Output of a DFT surrogate for known or invented materials:

We ran ML-r2SCAN on Ba4V2O9 (P63/mmc) and found that its formation energy per atom is -3.0 eV atom⁻¹.
We ran ML-r2SCAN, without spin-orbit coupling, over all directions on HfMo2O8 (#15) and found that its average electron effective mass is 2.1 m_e.
We ran ML-r2SCAN on the (1 1 1) surface plane of NaBa4Ti2ON5 (#2) and found that its ionization potential is 2.0 eV.
When the In0.75Al0.25P0.5Sb0.5/In0.5625Ga0.4375As0.5Sb0.5 heterojunction, coherently strained to (001)-oriented InP is calculated with ML-HSE06+SOC (remark: this method failed a lab check), the Ec(second layer) - Ec(first layer) is -0.4 eV.
When Pcca BiGaO3(100) on F-43m BeSe(110) is calculated with ML-r2SCAN+rVV10 with HSE06 band edges, the Ev(film) - Ev(substrate) is -1.8 eV.
When La3FePd3Rh (R3m) is calculated with ML-r2SCAN, the G is 22 GPa.
We ran ML-r2SCAN on Cr3Ge on InGaAs2(110) and found that its interfacial energy σ is 1.7 J/m².
We ran ML-r2SCAN on Co3Ni4Ge (#139) and found that its predicted band-gap energy is 0.0 eV.
We ran ML-r2SCAN on Ge2Rh2Ga (Immm) and found that its ħω_p is 5.3 eV.
We ran ML-r2SCAN+rVV10 on bilayer Ta2CuS4 (remark: this method failed a lab check) and found that its energy per unit area required to separate the layers is 0.40 J/m².
When paired Hf-on-Si and Si-on-Hf antisites in HfSi2 (#180) (charge: 0) is calculated with ML-r2SCAN, the defect formation energy E_form of a closely spaced antisite pair is 3.9 eV.
We ran ML-HSE06 on a learned potential's paths on Vac_O migration in SbO2 (#62) (ion charge: -2, path: the easiest) and found that its migration energy ΔEm is 0.5 eV.
When amorphous Al0.8P0.2O1.7 on 4H-SiC is calculated with ML-r2SCAN with hybrid band edges (remark: a learned potential made the glass; this method failed a lab check), the electron injection barrier is 1.7 eV.
We ran an ML model of a dielectric-dependent hybrid+SOC on the β-Al0.25In0.5Ga1.25O3/β-AlGaO3 heterojunction, coherently strained to (001)-oriented β-Al0.5Ga1.5O3 (remark: this method failed a lab check) and found that its Ec(second layer) - Ec(first layer) is 1.2 eV.
When ScCl3 (#148) is calculated with ML-HSE06, the electronic contribution to the dielectric constant is 3.1.
When Mn on the Mg site (Mn_Mg) in Mg2GeSe4 (#62) is calculated with ML-r2SCAN with HSE06 band edges (remark: further charges may be stable), the (+1/0) donor level above the valence band is 0.5 eV.